# Approximate values from a learned model for real and hypothetical materials (not calculations)

Crystal & Space group & Case & Theory & Ionization potential [eV] \\
\hline
RbLiN2H4 (010) surface & Pnma & - & ML-r²SCAN+rVV10 & 3.59 \\
B2ThC5N10 (110) surface & Pmmm & - & ML-DFT (r2SCAN) & 6.61 \\
orthoenstatite-type magnesium metagermanate (010) surface & - & - & ML-DFT (r2SCAN) & 7.18 \\
C22H18N4O4 (212) surface & P-1 & - & ML-r²SCAN+rVV10 & 5.53 \\
Tl2SeS2 (130) surface & Cmc21 & - & ML-DFT (r2SCAN) & 4.64 \\
Fe3BiO6 (111) surface & Ia-3 & - & ML-DFT (r2SCAN) & 5.17 \\
PbCdO3·H2O (211) surface & Amm2 & - & ML-r²SCAN+rVV10 & 6.24 \\
ThGaBaN3 (001) surface & C2/c & - & ML-DFT (r2SCAN) & 2.86 \\
Ge2TeO6 & P21/c & (011) surface & ML-r²SCAN+U & 6.92 \\
Tl2S3 (thallium(III) sulfide) & Ia-3 & (111)-oriented surface & ML-r²SCAN+rVV10 & 4.94 \\
C15H15N3S (10-1) surface & P-1 & - & ML-r²SCAN+D4 & 5.07 \\
Sc2O3 (scandia) & Ia-3 & (100)-oriented surface & ML-r²SCAN+rVV10 & 5.49 \\
CaSiO3 (calcium metasilicate) & C2/c & (111)-oriented surface & ML-r²SCAN+rVV10 & 6.68 \\
YAlSe3 & Pnma & (112) surface & ML-r²SCAN+rVV10 & 5.94 \\
AlInSi2O6 (001) surface & I41/a & - & ML-DFT (r2SCAN) & 6.01 \\
TiNBr & R-3m & (0001) surface & ML-DFT (r2SCAN) & 6.17 \\
NaSnIrI6 & P312 & (10-11) surface & ML-DFT (r2SCAN) & 5.70 \\
Ti2MnO6 (110) surface & P42/mnm & - & ML-DFT (r2SCAN) & 7.43 \\
Al3NiCdBO8 (100) surface & Pmc21 & - & ML-r²SCAN+U & 5.78 \\
GaAlB2O6 (010) surface & P21/c & - & ML-DFT (r2SCAN) & 7.86 \\
Cs2Si2Te5 & C2/c & (100) surface & ML-r²SCAN+rVV10 & 4.65 \\
PtAs4F12 (110) surface & I-43m & - & ML-r²SCAN+rVV10 & 7.71 \\
MgCa2P2 (130) surface & Cmc21 & - & ML-DFT (r2SCAN) & 3.69 \\
CrLaBaCO6 (010) surface & Pc & - & ML-r²SCAN+U & 4.82 \\